Predictions of a model fitted to DFT for possibly hypothetical materials:

## melt-quenched amorphous Ge0.31Si0.14Te0.25Se0.3
ML-r2SCAN+D3 results
remark: a learned potential made the glass
estimated bandgap energy with band tails omitted: 1.35 eV

## Cmcm CrB(111) on I4/mmm Ba2SnO4(001)
ML-r2SCAN+rVV10 with HSE06 band edges results
remark: this method failed a lab check
φ_Bn: 1.11 eV

## SrCaTi2Te2O12 (space group I4, no. 79)
ML-r2SCAN+U and HSE06 results
static dielectric constant ε_0: 22.3

## amorphous Ta60W40 oxide
ML-r2SCAN with HSE06's shift results
remark: a learned potential made the glass; this method failed a lab check
estimated Tauc optical gap: 4.13 eV